## orthorhombic SrSnO3(010)/cubic InP(100)
ML-r2SCAN+rVV10 results
remark: this method failed a lab check
interface separation energy: 1.6 J/m²